Surrogate-model predictions

monoclinic HfO₂ (space group P2₁/c, monoclinic), arsenic–aluminum complex (AsO–AlHf) | ML-estimated HSE | pair binding energy (positive means attraction) for neutral pair from neutral constituents: 3.32 eV